Surrogate-model predictions for possibly hypothetical materials.

At the ML-r2SCAN+rVV10 level, a C15 ZrW2(100)/tetragonal RbN3(100) stack (remark: this method failed a lab check) shows an interfacial work of separation of 2.2 J/m2. According to ML-r2SCAN meta-GGA, BaPdPtAl5 in Pmmm has an ω_p of 4.4 eV. At the ML-r2SCAN+U level, monoclinic CaCr2(P2O7)2 in No. 4 shows a ΔH_f of -2.6 eV/atom. At the ML-HSE06 hybrid DFT level, the fluorine self-interstitial in rhombohedral GaMoF6 in No. 148 (remark: further charges may be stable) shows an acceptor level (1−/0) above E_v of 2.0 eV. According to ML-r2SCAN meta-GGA, orthorhombic BaMnSc2S5(001) surface in No. 38 (from the bulk band edges) has an ionization energy of 4.7 eV. At the ML-r2SCAN with hybrid band edges level, Sn0.7In0.3O1.85 on an InAs substrate (remark: a learned potential made the glass; this method failed a lab check) shows a conduction band offset (Sn0.7In0.3O1.85 relative to InAs) of 0.2 eV. At the ML-HSE06 hybrid DFT level, trigonal La2Ti2SbAsO12 in No. 163 shows a predicted energy band gap of 4.5 eV. According to ML-r2SCAN meta-GGA, NbRu3Al2N2 in P3m1 has a predicted energy band gap of 0.0 eV. According to ML-r2SCAN meta-GGA, Au dissolved in Cu at 700 K has an intergranular segregation free energy of -0.3 eV. According to ML-r2SCAN+rVV10, the (411) surface of Rb2MgCl4 in I4/mmm has a surface energy γ of 0.3 J/m2. According to ML-r2SCAN with hybrid band edges, La0.8B0.2O1.5 on a GaN substrate (remark: a learned potential made the glass; this method failed a lab check) has a conduction band offset (La0.8B0.2O1.5 relative to GaN) of 2.0 eV. At the ML-r2SCAN meta-GGA level, tetragonal CoPd4Zn5 in No. 123 shows a ΔH_f of -0.4 eV/atom. At the ML-DD-RSH-CAM with spin-orbit coupling level, monoclinic Na2Sc2ZrS6 in No. 12 shows a predicted energy band gap of 2.9 eV. According to ML-DD-RSH-CAM, a fluorine-on-oxygen substitution in tetragonal Hf3Ti5Sn3S2O28 in No. 102 (remark: further charges may be stable) has a donor level (0/1+) above E_v of 3.9 eV. According to ML-r2SCAN meta-GGA, crystalline Nb3Ta on amorphous Al2O3 (remark: a learned potential made the glass; this method failed a lab check) has an effective work function of 4.0 eV. According to ML-r2SCAN with hybrid band edges, Ru0.6Ho0.4O1.8 on a GaN substrate (remark: a learned potential made the glass; this method failed a lab check; 4f levels left out) has a conduction band offset (Ru0.6Ho0.4O1.8 relative to GaN) of 0.5 eV.